At the ML-DFT (r2SCAN) level, LiMg2Ni2SbP2 (space group P3m1, trigonal) shows a transverse elastic wave velocity v_t of 3.0 km s⁻¹. At the ML-r2SCAN+rVV10 level, Ta10H12Cl2CuO6 (space group C2/c) shows a transverse elastic wave velocity v_t of 2.0 km s⁻¹. At the ML-DFT (r2SCAN) level, NdAgO3 (space group Pbcm) shows a transverse elastic wave velocity v_t of 2.7 km s⁻¹. According to ML-r2SCAN+U, Fr2MnF6 (space group Fm-3m) has a transverse elastic wave velocity v_t of 1.18 km s⁻¹. At the ML-DFT (r2SCAN) level, H3In2Cd2 (space group R-3m, rhombohedral) shows a transverse elastic wave velocity v_t of 1.4 km s⁻¹. At the ML-r2SCAN+rVV10 level, La3Y2Hf3 (space group P63/mcm, hexagonal) shows a transverse elastic wave velocity v_t of 1.8 km s⁻¹. According to ML-DFT (r2SCAN), Ti3Mn4Fe6As6 (space group P-42m, tetragonal) has a transverse elastic wave velocity v_t of 2.8 km s⁻¹. According to ML-DFT (r2SCAN), Sr2Hf9Ag6P7 (space group P-1, triclinic) has a transverse elastic wave velocity v_t of 2.3 km s⁻¹.